Estimates, from a fitted model

# ML-estimated coefficient of thermal conductivity [W/(m K)]; ML-estimated indentation hardness [GPa]
Rb3Bi2I6Cl3: 0.236, 0.52
Ca4BiO4 (Pbam): 2.11, 5.1
Cu₀.₅Na₀.₅PtBi: 11.6, 2.88
neodymium pyrogermanate (Nd₂Ge₂O₇): 2.21, 7.8
Mg₂Ge₀.₇₆Si₀.₂₄: 3.89, 5.3
Y₂Ir₄Os₂O₁₅: 6.9, 12.3
Gd₀.₉₇In₀.₀₃NbO₄: 3.23, 5.7
CuCl₂O₆: 1.92, 1.92
K₁₃Ag₃Te₈: 1.25, 0.51
RbFeTe₂: 1.85, 0.93
Tl₃Si₃In: 9.3, 1.88
AgSbO₂: 1.34, 2.08
Ga₀.₁Al₀.₉N (P6₃mc, no. 186): 28.8, 17.3
RbAg₅O₃: 0.89, 1.66
NaMgIn (P4/nmm, no. 129): 16.4, 1.27
CuSbSCl2: 0.95, 1.16